compound & symmetry & theory & longitudinal sound speed [km/s] \\
\hline
Zr2CoAs2 & P-3m1, trigonal & ML-r2SCAN meta-GGA & 5.66 \\
BaPt2Zn & P2 & ML-r2SCAN meta-GGA & 3.35 \\
Ba4DyO(BO3)3 & Cm & ML-r²SCAN+rVV10 & 4.89 \\
YAl12Zn8GaRh & Cmcm & ML-r2SCAN meta-GGA & 5.58 \\
Na2CdSi2S6 & Cc & ML-r2SCAN meta-GGA & 4.05 \\
WPd4Zn & Pmmm, orthorhombic & ML-r2SCAN meta-GGA & 4.91 \\
K6Na3GaSb4 & P63/mmc, hexagonal & ML-r²SCAN+rVV10 & 3.45 \\
C12H24ICuO6 & R-3, rhombohedral & ML-r²SCAN+rVV10 & 3.23 \\